- cubic PdCu₃(110) deposited on monoclinic ZrS₃(001): ML-r²SCAN+rVV10 (remark: this method failed a lab check) interface separation energy 1.62 J/m^2
- cubic ScPd₃(110) deposited on tetragonal BaSrTi₂O₆(110) [perovskite (100)]: ML-r²SCAN+rVV10 (remark: this method failed a lab check) interface separation energy 2.21 J/m^2
- tetragonal Sr₂ZnN₂(001) deposited on tetragonal CuInSe₂(110): ML-r²SCAN+rVV10 (remark: this method failed a lab check) interface separation energy 0.90 J/m^2
- cubic BaF₂(111) deposited on tetragonal HfO₂(101): ML-r²SCAN+rVV10 (remark: this method failed a lab check) interface separation energy 1.00 J/m^2
- Cmcm ZrTe5(010) on Ia-3 Y2O3(110): ML-r²SCAN+rVV10 (remark: this method failed a lab check) interface separation energy 0.34 J/m^2
- hexagonal Ti(0001) deposited on tetragonal CuInS₂(101): ML-r²SCAN+rVV10 (remark: this method failed a lab check) interface separation energy 3.30 J/m^2
- Fm-3m Rh(110) on P2/c LuTaO4(11-1): ML-r²SCAN+rVV10 (remark: this method failed a lab check) interface separation energy 1.55 J/m^2
- rhombohedral Cs₂O(0001) deposited on hexagonal WSe₂(0001): ML-r²SCAN+rVV10 (remark: this method failed a lab check) interface separation energy 0.34 J/m^2
- Fm-3m Ar(100) on P63/mmc WSe2(0001): ML-r²SCAN+rVV10 (remark: this method failed a lab check) interface separation energy 0.14 J/m^2
- hexagonal BaAg₅(0001) deposited on monoclinic Al₂O₃(100): ML-r²SCAN+rVV10 (remark: this method failed a lab check) interface separation energy 0.60 J/m^2
- P63/mmc Zr(0001) on Pm-3m ThRh3(100): ML-r²SCAN+rVV10 (remark: this method failed a lab check) interface separation energy 5.73 J/m^2
- cubic Cu₃Au(111) deposited on cubic DyH₂(111): ML-r²SCAN+rVV10 (remark: this method failed a lab check) interface separation energy 2.16 J/m^2
- I4/mmm Pa(101) on F-43m GaP(110): ML-r²SCAN+rVV10 (remark: this method failed a lab check) interface separation energy 2.53 J/m^2
- orthorhombic NiSi(111) deposited on trigonal BaMg₂Sb₂(0001): ML-r²SCAN+rVV10 (remark: this method failed a lab check) interface separation energy 1.72 J/m^2
- hexagonal V₂AlC(0001) deposited on hexagonal Re(10-10): ML-r²SCAN+rVV10 (remark: this method failed a lab check) interface separation energy 5.82 J/m^2
- C15 NdPt₂(111) deposited on rhombohedral SrCN₂(01-12): ML-r²SCAN+rVV10 (remark: this method failed a lab check) interface separation energy 1.19 J/m^2
- P63/mmc Pt2B(0001) on P-31m SrSb2O6(10-12): ML-r²SCAN+rVV10 (remark: this method failed a lab check) interface separation energy 1.55 J/m^2
- cubic Ir(111) deposited on L12 VRh₃(100): ML-r²SCAN+rVV10 (remark: this method failed a lab check) interface separation energy 6.02 J/m^2
- trigonal Co₂AlSi₂(11-20) deposited on tetragonal MnIr(110): ML-r²SCAN+rVV10 (remark: this method failed a lab check) interface separation energy 4.28 J/m^2
- fcc Co(100) deposited on rhombohedral CdCN₂(01-12): ML-r²SCAN+rVV10 (remark: this method failed a lab check) interface separation energy 1.28 J/m^2
- rhombohedral Ca₂AsI(10-11) deposited on tetragonal Cu₂CdSiTe₄(001): ML-r²SCAN+rVV10 (remark: this method failed a lab check) interface separation energy 0.56 J/m^2
- F-43m GaSb(110) on Pm-3m CsPbCl3(100): ML-r²SCAN+rVV10 (remark: this method failed a lab check) interface separation energy 0.33 J/m^2
- P63/mmc Sc2O2S(0001) on Pm-3m ErMg(110): ML-r²SCAN+rVV10 (remark: this method failed a lab check) interface separation energy 1.67 J/m^2
- β-Mo₂N(001) deposited on perovskite GdScO₃(001): ML-r²SCAN+rVV10 (remark: this method failed a lab check) interface separation energy 2.14 J/m^2
- Pm-3m Ba3SnO(110) on Cmcm Pd3Te2(110): ML-r²SCAN+rVV10 (remark: this method failed a lab check) interface separation energy 1.65 J/m^2
- monoclinic ScAl₃N₄(010) [wurtzite (11-20)] deposited on orthorhombic Au₂O₃(010): ML-r²SCAN+rVV10 (remark: this method failed a lab check) interface separation energy 3.23 J/m^2
- tetragonal AlInP₂(001) [zincblende (100)] deposited on orthorhombic Rb₂PtS₂(001): ML-r²SCAN+rVV10 (remark: this method failed a lab check) interface separation energy 0.69 J/m^2
- Fm-3m Cu(111) on Fm-3m SnTe(111): ML-r²SCAN+rVV10 (remark: this method failed a lab check) interface separation energy 1.20 J/m^2
- δ-NbN(100) deposited on monoclinic BiVO₄(010): ML-r²SCAN+rVV10 (remark: this method failed a lab check) interface separation energy 1.70 J/m^2
- tetragonal InGaP₂(100) [zincblende (110)] deposited on tetragonal SrGa₄(112): ML-r²SCAN+rVV10 (remark: this method failed a lab check) interface separation energy 1.30 J/m^2
- rhombohedral SrSn₂As₂(0001) deposited on orthorhombic NiSi(001): ML-r²SCAN+rVV10 (remark: this method failed a lab check) interface separation energy 1.19 J/m^2
- cubic Mg₂Ge(111) deposited on hexagonal Ru(10-10): ML-r²SCAN+rVV10 (remark: this method failed a lab check) interface separation energy 2.84 J/m^2